Estimates, from a fitted model

# ML-estimated static permittivity; ML-estimated band gap [eV]
Mg2Y3Sb3O14: 15.2, 4.69
Ge3(BO3)4: 5.3, 5.69
CaBrI: 6.6, 5.99
Ca₄Co₃O₁₀Sm: 15.7, 1.45
CaNaVS1.2O2.8: 9.7, 2.50
Li₅Dy₄AlRu₄O₁₈: 14.8, 1.12
Ca3Ta2NiO9: 22.6, 3.78
Ag₅MoS₄N: 11.5, 1.67
SrRu(AsO₄)₂: 9.8, 2.04
Cs₃NbB₃Sb₃O₁₃: 15.6, 3.26
RbSc(WO₄)₂: 8.5, 4.38
Ba₃YTa₃O₁₂: 30.4, 4.26
Sr3Nb2ZnO9: 45.6, 3.83
PrInS3: 21.3, 1.59
Gd₄In₂Pb₃S₁₂: 36.1, 1.62
Ba₃La₂EuNbO₁₀: 32.0, 3.37
MnN₆: 5.3, 3.88
Eu2ZnBi2Se2O11: 15.2, 2.60
Er4GaCo3O12: 16.5, 2.10
S₂N₂O: 5.00, 2.88
NaNi0.94Zn0.06PO4: 7.1, 4.53
SrFe3O5: 23.1, 0.84
SrTi₂MnO₆: 97, 2.13
CuMoTeO6: 14.5, 2.62
Ca₅Nb₁.₃P₂.₇O₁₅: 11.1, 4.35
Pb0.93Ge0.07Te: 400, 0.30
Zn2SnS4 (R-3): 9.6, 2.59
HoTiNbO6: 25.6, 3.66
SrBrI: 8.9, 5.54
RbZn₂BI₂O₃: 5.3, 5.34
DyInO₃ (dysprosium indate): 12.4, 3.65
LiClO₃ (lithium chlorate): 5.7, 8.09